Estimates for ideal, clean interfaces

fcc Al (100)/tetragonal TiAl (110) by estimated r²SCAN+rVV10 => interface separation energy 3.44 J m⁻²
P42/mnm GeO2(100) on Pnnm FeSe2(010) by estimated r²SCAN+rVV10 => interface separation energy 0.25 J m⁻²
B2 TiRe (100)/hexagonal WS₂ (0001) by estimated r²SCAN+rVV10 (remark: this method failed a lab check: work of separation) => interface separation energy 1.57 J m⁻²
Pt(111) on PbF2(110) (fluorite structure) by estimated r²SCAN+rVV10 (remark: this method failed a lab check: a work of adhesion's change between two substrates) => work of interfacial separation per unit area 0.68 J m⁻²